{"formula": "C6H14ClNO5", "sg": "P21", "xc": "ML-r²SCAN+rVV10 shifted to the HSE06 gap", "refractive index at long wavelengths": 1.574}
{"formula": "AlGaAs (31.25% Al)/In0.5625Al0.1875Ga0.25As0.8125P0.1875 heterojunction, pseudomorphic on GaAs0.75P0.25(001)", "xc": "ML-HSE06+SOC", "predicted first layer's gap [eV]": 1.77}
{"formula": "Mg6Sn2Si", "sg": "Immm", "xc": "ML-DFT-r2SCAN", "vibrational free energy (1000 K) [meV/atom]": -363}
{"formula": "LaAg3P2S8", "sg": "C2/c", "xc": "ML-DFT-r2SCAN", "transverse sound speed [km/s]": 1.68}
{"formula": "Zr12V6Ga3Au", "sg": "P-3m1", "xc": "ML-DFT-r2SCAN", "lowest plasma frequency [eV]": 1.37}
{"formula": "Cs2Ge(IO3)6", "sg": "R-3", "xc": "ML-DFT-r2SCAN", "distance to the next conduction band [eV]": 0.19}
{"formula": "Ni13Sn3", "sg": "Fd-3m", "xc": "ML-DFT-r2SCAN", "net magnetic moment [μB per atom]": 0.222}
{"formula": "Mg7Al22Zn15In28Au2", "sg": "P-4m2", "xc": "ML-DFT-r2SCAN", "lowest plasma frequency [eV]": 4.57}